ML-r2SCAN with HSE06's shift predicts that (SiO₂)₀.₆₂(CaO)₀.₂₄(HfO₂)₀.₁₄ glass (remark: a learned potential made the glass; this method failed a lab check) has an estimated Tauc gap of 6.38 eV.
ML-r2SCAN with HSE06's shift gives (TiO₂)₀.₆₉₂(Nb₂O₅)₀.₂₅₈(PbO)₀.₀₅ glass (remark: a learned potential made the glass; this method failed a lab check) an estimated Tauc gap of 4.01 eV.
ML-r2SCAN with HSE06's shift predicts that amorphous Ti40Ta24Si21La15 oxide (remark: a learned potential made the glass; this method failed a lab check) has an estimated Tauc gap of 4.38 eV.
ML-r2SCAN with HSE06's shift predicts that ZrO₂–SiO₂–TiO₂ glass (45 mol% ZrO₂, 41 mol% SiO₂, 14 mol% TiO₂) (remark: a learned potential made the glass; this method failed a lab check) has an estimated Tauc gap of 4.59 eV.